Surrogate-model predictions

ML-predicted DFT-HSE06 predicts that Mn on Mg's site next to Mn on Mg's site in MgO in Fm-3m (remark: shallow levels aren't counted) has a (3+/2+) thermodynamic transition level above the valence band edge of 0.84 eV.

ML-predicted DFT-HSE06 predicts that the Ga_i-F_N associate in alpha-GaN (remark: shallow levels aren't counted) has a (5+/3+) thermodynamic transition level above the valence band edge of 0.61 eV.

ML-DFT-HSE06 predicts that the F_i-Be_i associate in A-La2O3 (remark: shallow levels aren't counted) has a (2+/+) thermodynamic transition level above the valence band edge of 0.59 eV.

ML-estimated DFT-HSE06 predicts that the Ni_i-Cu_Hf associate in polar orthorhombic HfO2 in Pca21 (remark: shallow levels aren't counted) has a (+/0) thermodynamic transition level above the valence band edge of 1.81 eV.

ML-predicted DFT-HSE06 predicts that the Vac_Sc-Re_Sc associate in cubic Sc2O3 in Ia-3 (remark: shallow levels aren't counted) has a (2-/3-) thermodynamic transition level above the valence band edge of 5 eV.

ML-DFT-HSE06 predicts that the Li_i-Ge_Si associate in β-Si3N4 (remark: shallow levels aren't counted) has a (-/3-) thermodynamic transition level above the valence band edge of 5.68 eV.

surrogate DFT-HSE06 gives the Cr_i-Sb_B associate in c-BN (remark: shallow levels aren't counted) a (4+/3+) thermodynamic transition level above the valence band edge of 1.07 eV.

ML-estimated DFT-HSE06 predicts that the Vac_N-Fe_Al associate in wurtzite AlN in P63mc (remark: shallow levels aren't counted) has a (-/2-) thermodynamic transition level above the valence band edge of 5.07 eV.